Neural-network predictions for materials that may not exist.

At the ML-DD-RSH-CAM level, antisite Te on the Al sublattice (TeAl) in NaAlTe₂ (C2/c) (remark: further charges may be stable) shows an E(+1/0) - E_VBM of 1.02 eV.
According to ML-DFT-r2SCAN, a (100)-oriented surface of Sr₃LaTi₄N₈ (Cmm2) has a surface energy per unit area of 1.18 J/m^2.